| Compound | Space group | Case | Method | Remark | Result |
|---|---|---|---|---|---|
| L21 Co2GeSc | - | - | ML-r²SCAN | - | estimated electronic band gap 0.00 eV |
| HgS4Tl8 | R-3m | - | ML-r²SCAN | - | bulk resistivity at room temperature 121 μΩ·cm |
| AlNi2Sn | P63/mmc | - | ML-r²SCAN | - | enthalpy of formation -0.37 eV/atom |
| GaAs0.5P0.5/Al0.5Ga0.5As heterojunction, (001) orientation, at the in-plane lattice constant of GaAs | - | - | ML-HSE06+SOC | this method failed a lab check | ΔE_v (GaAs0.5P0.5 relative to Al0.5Ga0.5As) 0.14 eV |
| In5Pd4Rh | P4/mmm | (111) slab | ML-PBEsol | - | workfunction 4.55 eV |
| Cu6MgSe6 | Immm | - | ML-r²SCAN | - | modulus of elasticity in shear 18.6 GPa |
| KMoSe6V | Fddd | - | ML-r²SCAN | - | electronic dielectric constant 9.1 |
| GeMg2P4Sn | I-4 | (100) slab | ML-r²SCAN+rVV10 | - | surface energy σ 1.02 J/m2 |
| Mg(0001) on MgWO4(010) | - | - | ML-r²SCAN+rVV10 with HSE06 band edges | - | Φ_Bn 0.39 eV |
| CsAgPS3 | C2/m | neutral S vacancy, S-rich | ML-r²SCAN+rVV10 | - | ΔE_f 1.19 eV |
| CsCl-type AlY | - | neutral aluminum vacancy defect (Vac_Al), Al-rich | ML-r²SCAN | - | ΔE_f 1.14 eV |
| Na4USeO8 | P-1 | - | ML-r²SCAN | without LO-TO splitting | ω_max(Γ) 803 cm-1 |